Machine-learning estimates, not calculations

estimated r2SCAN+rVV10 run on P6/mmm ScB2(10-11) covered by Fm-3m CoSi2(111) finished: interface separation energy = 2.89 J m-2
estimated r2SCAN+rVV10 run on I-42d AgAlTe2(101) on F-43m CdTe(110) finished: interface separation energy = 0.3 J m-2
estimated r2SCAN+rVV10 run on P-62m CaP(10-10) covered by R-3m SrCN2(01-12) finished: interface separation energy = 0.94 J m-2
estimated r2SCAN+rVV10 run on Fm-3m BaTe(100) covered by Fm-3m LiBr(100) finished: interface separation energy = 0.27 J m-2
estimated r2SCAN+rVV10 run on Fm-3m NaI(110) covered by P63/mmc Ti(0001) (remark: this method failed a lab check: work of separation) finished: interface separation energy = 0.82 J m-2
estimated r2SCAN+rVV10 run on P63/mmc Nb2AlC(0001) covered by Fm-3m Co2FeGa(111) finished: interface separation energy = 5.23 J m-2
estimated r2SCAN+rVV10 run on P63mc GaN(11-20) covered by Pnma Ru4Si3(010) (remark: this method failed a lab check: work of separation) finished: interface separation energy = 2.17 J m-2
estimated r2SCAN+rVV10 run on Pnma LaAsTe(101) covered by F-43m AlSb(110) finished: interface separation energy = 0.39 J m-2
estimated r2SCAN+rVV10 run on P21 Te2O5(100) covered by Im-3m W(111) (remark: this method failed a lab check: work of separation) finished: interface separation energy = 4.77 J m-2
estimated r2SCAN+rVV10 run on R-3c TeO3(01-12) covered by P6/mmm LaZn5(11-21) (remark: this method failed a lab check: work of separation) finished: interface separation energy = 4.39 J m-2
estimated r2SCAN+rVV10 run on Ca(001)/Mo-terminated Mo3Si(001) stack (remark: this method has passed no lab check, and failed one on pairs that react) finished: work of interfacial separation per unit area = 2.08 J m-2
estimated r2SCAN+rVV10 run on Fd-3m Co3O4(110) covered by F-43m BAs(110) finished: interface separation energy = 2.01 J m-2